ML estimates for real and hypothetical materials

formula, symmetry, method, elastic constant (C44) [GPa]
orthorhombic Ag2HgGeS4, #31, ML-r2SCAN+rVV10, 12.3
tetragonal PrBiTe, #139, ML-r2SCAN+rVV10, 26.5
Sc4HfCu5, P4/mmm, ML-r2SCAN, 50.8
cubic Hg3OI4, #198, ML-r2SCAN, 4.9
monoclinic NLi4AsO2, #14, ML-r2SCAN+rVV10, 38.4
monoclinic Cs3MoS3, #12, ML-r2SCAN+rVV10 and r2SCAN, 8.5
Y2Rh4AlGe3, P-4m2, ML-r2SCAN+rVV10, 40.7
monoclinic Zr2TiVO12, #10, ML-r2SCAN+rVV10 and r2SCAN, 26.5